Calculated results with some random noise added

Within approximate HSE06 hybrid DFT, a defect pair of a Si-on-Hf substitution and a Sc-on-Hf substitution (SiHf–ScHf) in polar orthorhombic HfO2 (Pca21) (remark: the host may rearrange around Sc_Hf–Si_Hf(+1)) is found to have a (0/+) charge transition level above the VBM of -0.03 eV.

Within approximate HSE06 hybrid DFT, C on Si's site next to interstitial Cu in alpha-quartz SiO2 (P3221) (remark: C_Si–Cu_i can rearrange into a lower defect) is found to have a complex binding energy (positive if bound) for p-type limit, EF = Ev of -0.03 eV.

Within approximate HSE06 hybrid DFT, B on Ga's site next to interstitial Ga in wurtzite GaN (P63mc) is found to have a (0/+) charge transition level above the VBM of 3.08 eV.

Within approximate r2SCAN meta-GGA, interstitial Au (Au_i) diffusion in β-Si3N4 (+1 charge state) is found to have a ΔEm ([0 0 1] direction) of 0.21 eV.